Values estimated by a neural network for materials that may not exist

| formula | space group | functional | C44 [GPa] |
|---|---|---|---|
| Al₅Co₆Hf | No. 65 | ML-r2SCAN | 135.2 |